# Surrogate-model predictions (not calculations)

Calculations on Ta13Nb3GaAsC14 (space group P-6m2) with ML-DFT-r2SCAN yield a shear modulus of 183 GPa. Calculations on WMn(PO3)2 (space group I4mm) with ML-r²SCAN+U yield a hole mass of 5.6 m_e. Calculations on W3HS4 (space group C2/m) with ML-DFT-r2SCAN yield a predicted band gap of 0.00 eV. With ML-DFT-r2SCAN, we obtain for an AlZn5In3Si2N10(001) slab (space group P1) an ionization energy of 5.13 eV. Calculations on Au8InGe2 (space group C2/m) with ML-DFT-r2SCAN yield a bulk modulus of 104 GPa. Calculations on the Zr3In/GaSb (110) metal-semiconductor junction with ML-DFT-r2SCAN yield an interface energy of -0.02 J/m². Calculations on Hf5BN3 (space group P-1) with ML-DFT-r2SCAN yield a predicted band gap of 0.00 eV. Calculations on amorphous As24Ge27Se26S23 with an ML model of a learned potential yield a density of 3.88 g/cm³.